monolayer MoS2 on Cu(110)
functional: ML-r2SCAN+rVV10
unrelaxed separation energy per unit area: 1.13 J/m^2

Ru(10-10) contact to single-layer antimonene
functional: ML-r2SCAN+rVV10
unrelaxed separation energy per unit area: 3.65 J/m^2

graphite contact to single-layer PdSe<sub>2</sub>
functional: ML-r2SCAN+rVV10
unrelaxed separation energy per unit area: 0.33 J/m^2

monolayer TiS3 on Co(10-10)
functional: ML-r2SCAN+rVV10
unrelaxed separation energy per unit area: 3.09 J/m^2

Ir(110) contact to single-layer α-In<sub>2</sub>Se<sub>3</sub> (tetrahedral In down)
functional: ML-r2SCAN+rVV10
unrelaxed separation energy per unit area: 2.73 J/m^2

monolayer TiS3 on Td-WTe2
functional: ML-r2SCAN+rVV10
unrelaxed separation energy per unit area: 0.30 J/m^2

monolayer α-In2Se3 (octahedral In down) on MoSi2(110)
functional: ML-r2SCAN+rVV10
unrelaxed separation energy per unit area: 1.24 J/m^2

Cd(10-10) contact to single-layer phosphorene
functional: ML-r2SCAN+rVV10
unrelaxed separation energy per unit area: 0.51 J/m^2